Machine-learning estimates, not calculations

Crystal & Symmetry & System & Method & Migration barrier [eV] \\
\hline
tetragonal zirconium oxide & P4$_2$/nmc, no. 137 & V$_{Zr}$-mediated Be$_{Zr}$ diffusion, -6 charge state & surrogate r²SCAN & 2.25 \\
ZnO & P63mc & In migration by the interstitial mechanism, wurtzite, charge +3 & ML-estimated r²SCAN & 1.12 \\
ZrSiO4 & I41/amd & Re migration by the interstitial mechanism, zircon-type, charge +3 & ML-predicted r²SCAN & 1.28 \\
zinc-blende boron monoarsenide & F$\bar{4}$3m, no. 216 & Sb diffusing interstitially, +3 charge state & surrogate r²SCAN & 2.62 \\
AlN & P63mc & Mn migration by the interstitial mechanism, wurtzite, charge +3 & ML-r²SCAN & 2.15 \\
HfO2 & P21/c & Al migration by the interstitial mechanism, monoclinic, charge +1 & ML-predicted r²SCAN & 2.65 \\
rhombohedral lanthanum aluminum oxide & R$\bar{3}$c, no. 167 & N diffusing interstitially, +3 charge state & ML-predicted HSE06 & 1.19 \\
rutile stannic oxide & P4$_2$/mnm, no. 136 & Pd diffusing interstitially, neutral & surrogate HSE06 & 0.3 \\
hexagonal lanthanum(III) oxide & P$\bar{3}$m1, no. 164 & Ta diffusing interstitially, +5 charge state & ML-HSE06 & 1.73 \\
rock-salt tantalum monocarbide & Fm$\bar{3}$m, no. 225 & F diffusing interstitially & ML-predicted r²SCAN & 1.35 \\
SiC & P63mc & W migration by the interstitial mechanism, 4H, charge +4 & ML-r²SCAN & 2.3 \\
fluorite-type nickel disilicide & Fm$\bar{3}$m, no. 225 & V$_{Si}$-mediated Lu$_{Si}$ diffusion & estimated r²SCAN & 2.05 \\